Neural-network predictions for known or invented materials (not first-principles results):

LiTlMnBr4 (C2/m)
functional: ML-r2SCAN+U+rVV10
electron effective mass: 1.4 m0

Ba2NpBiO6 (C2/m)
functional: ML-r2SCAN+U
electron effective mass: 11 m0

ordered Te1.5S1.5As2 (Cccm)
functional: ML-r2SCAN+rVV10
electron effective mass: 0.17 m0

C8H6O4S2W (P-1)
functional: ML-r2SCAN+rVV10
electron effective mass: 5 m0

RbLiH2Cl4 (I422)
functional: ML-DFT-r2SCAN
electron effective mass: 0.5 m0

Fr2Pb(TeO3)2 (R-3m)
functional: ML-DFT-r2SCAN
electron effective mass: 0.8 m0

CrO2Cl2 (P21)
functional: ML-r2SCAN+rVV10
electron effective mass: 11 m0

MgIn2Te2Se2 (P1)
functional: ML-r2SCAN+rVV10
electron effective mass: 0.21 m0

C14H20CoN10O8 (P-1)
functional: ML-r2SCAN+rVV10
electron effective mass: 15 m0

Ca8Bi5At (I-4)
functional: ML-r2SCAN+rVV10
electron effective mass: 0.6 m0

BiIn2AsS2 (P3m1)
functional: ML-r2SCAN+rVV10
electron effective mass: 0.15 m0

K4P2O6·4H2O (Cc)
functional: ML-DFT-r2SCAN
electron effective mass: 0.6 m0